Neural-network predictions for possibly hypothetical materials (not first-principles results).

At the ML-GW (G₀W₀@r2SCAN) level, the barium scandium rhodium oxide Ba$_3$ScRhO$_6$ (R$\bar{3}$c, no. 167) shows a predicted E$_{gap}$ of 4.03 eV. According to ML-G0W0 with spin-orbit coupling, AgK$_2$S$_2$Te$_2$V (Fddd, no. 70) has a predicted E$_{gap}$ of 1.74 eV. At the ML-HSE06 level, CaIrO$_6$Te (P$\bar{3}$1c, no. 163) shows a predicted E$_{gap}$ of 1.60 eV. According to ML-HSE06, the Al-Zn-Rh compound Al$_8$Zn$_7$Rh (P4$_2$/mmc, no. 131) has a predicted E$_{gap}$ of 0.00 eV. According to ML-HSE06, the calcium magnesium cadmium antimonide CaMgCdSb$_2$ (Cmm2, no. 35) has a predicted E$_{gap}$ of 1.01 eV. According to ML-HSEsol, the radium titanium oxide RaTiO$_3$ (P$\bar{1}$, no. 2) has a predicted E$_{gap}$ of 5.48 eV. At the ML-HSE06 level, BrCl$_2$K$_5$O (Immm, no. 71) shows a predicted E$_{gap}$ of 2.36 eV. According to ML-HSE06, BaCr$_2$La$_2$O$_9$Th (Cmmm, no. 65) has a predicted E$_{gap}$ of 4.16 eV. According to ML-GW (G₀W₀@HSE06), O$_8$P$_2$Rb$_2$U (P$\bar{3}$, no. 147) has a predicted E$_{gap}$ of 4.82 eV. At the ML-HSE06 level, KCu2Br2Cl (Cmcm) shows a predicted E$_{gap}$ of 3.16 eV. According to ML-HSE06, La2RuAuC (P4/mmm) has a predicted E$_{gap}$ of 0.00 eV. According to an ML model of an optimally tuned hybrid with spin-orbit coupling, BeGa$_2$N$_4$Si (P$\bar{4}$3m, no. 215) has a predicted E$_{gap}$ of 5.11 eV.